Read every value below as a machine-learned estimate of what the stated method would give, not as a calculation or measurement. Some random noise has been added.

The surrogate r2SCAN segregation energy (energy change on moving the dopant from inside the semiconductor to its most stable interface site) for Ga substituting for Si at the RhGa/Si(001) interface (remark: an idealized interface) is about -1.2 eV.
The predicted attachment energy (one extra neutral interstitial joining a neutral cluster, positive if bound) for an interstitial Ru atom bound to a dopant-vacancy complex of composition BeV in Si, using surrogate HSE06, is about 4.1 eV.
According to surrogate r2SCAN, the interfacial dopant segregation energy for the Pd interstitial at an interface site in the amorphous Dy0.6Hf0.4O1.7/SiGe3(001) stack (remark: an idealized interface; a learned potential made the glass) equals -1.8 eV.
The surrogate HSE06 defect binding energy (pair and separate parts all uncharged, positive means bound) for an extra H atom between lattice sites immediately neighbouring one Sc atom in place of a host Ge atom in SiGe, ordered as zinc blende (the real alloy is random) is 2.39 eV.
The table lists the surrogate r2SCAN separation energy per unit area (after relaxation, impurity kept on the side that minimizes the energy) for TaN-ended TaN(0001) (ε-TaN structure) covered first with an amount of Mg equivalent to 1 ML and then with Na(110) (remark: not checked against measurements) as 0.88 J/m2.
Surrogate HSE06 | substitutional Na on the Si site and Se at a site normally held by Ge in adjacent positions in the SiGe lattice | pairing energy (isolated neutral defects minus neutral pair, positive if bound) | 3.0 eV
With the surrogate HSE06 functional, the association energy (energy released on pairing, with all species neutral) for the Br-on-O substitution and Ag at a site normally held by Al in adjacent positions in the Al2O3 (C2/m) lattice works out to 5.6 eV.
This section concerns AgMg(110) on LaScO3(100) (orthorhombic perovskite structure) with 4.4e14 atoms/cm² of B between them (remark: not checked against measurements), whose work of adhesion (energy per area to part the interface into relaxed surfaces, leaving the impurity where the energy is lower) in surrogate r2SCAN is 1.1 J/m2.
For the segregation energy (dopant energy at the best interface site minus that inside the semiconductor) of Zn on the Ge sublattice at the plane of contact between amorphous Lu0.8Nb0.2O1.7 and Ge(001) (remark: an idealized interface; a learned potential made the glass), surrogate r2SCAN yields 0.0 eV.
Result for the first-neighbour pair formed by Ru substituting for Si and Cd at a site normally held by Si in SiGe, ordered as zinc blende (the real alloy is random), surrogate HSE06 level, pair binding energy (energy of the isolated neutral defects minus that of the neutral pair): 0.6 eV.
Based on surrogate HSE06, the overall cluster binding energy (all species neutral, positive when more stable than the fully separated parts) for a vacancy with three Be on neighbouring lattice sites in germanium is estimated at 2.0 eV.
Question: For Ba substituting for Ge as a nearest neighbour of the Mg-on-Ge substitution in SiGe (F-43m), what is the binding energy (drop in energy from two distant neutral defects to one neutral pair) in surrogate HSE06? Answer: 2.1 eV.
Property: dopant segregation energy; system: an extra Cr atom between lattice sites at the buried interface of Ru-covered Si(111) (remark: an idealized interface); surrogate r2SCAN value: -2.07 eV.
